Crystal; Symmetry; System; Functional; Remark; Result
body-centered cubic Ta; -; isolated Mn solute atom; ML-DFT-r2SCAN; -; enthalpy of dissolution of the solute from its elemental form 0.27 eV
BaSr₉Ge₃O₁₈; I4̄2m; -; ML-DFT-r2SCAN; -; low-frequency dielectric constant 17.2
Si₀.₄₁Se₀.₃₄Te₀.₂₅ glass; -; -; ML-r2SCAN+rVV10; a learned potential made the glass; Young's modulus (Y) 20.1 GPa
ZrGe₂; Cmcm; Ge vacancy migration, path: the easiest; ML-r2SCAN on a learned potential's paths; -; diffusion energy barrier 0.27 eV
amorphous Nb45Mo29Si18B8 oxide; -; -; ML-r2SCAN+rVV10; a learned potential made the glass; Young's modulus (Y) 50.9 GPa
Sc₀.₅₇B₀.₄₃Ox glass; -; -; ML-DFT-r2SCAN; a learned potential made the glass; static dielectric constant 12.2
Ga₃Ta gate on a-HfSiO₄; -; -; ML-DFT-r2SCAN; "a learned potential made the glass; this method failed a lab check"; WF_eff 4.32 eV
divanadium carbide/silicon(111), with Cl segregated at the interface; -; -; ML-r2SCAN with HSE06 band edges; this method failed a lab check; n-type barrier height 0.43 eV